A fitted model's guesses for materials that may not exist (not calculations)

When a-Si0.49Al0.41La0.1O1.357N0.259 is calculated with an ML model of a learned potential, the density is 3.1 g/cm³.
When Cr3 Gd2 O12 (space group No. 60) is calculated with ML-HSE06 (remark: without LO-TO splitting), the top optical phonon is 1050 cm⁻¹.
When Ge4 Si3(100) (space group No. 34) is calculated with ML-r2SCAN, the surface energy is 1.2 J/m².
When Al2 Mn1 Zr6(0001) (space group No. 189) is calculated with ML-r2SCAN+rVV10, the work function is 3.3 eV.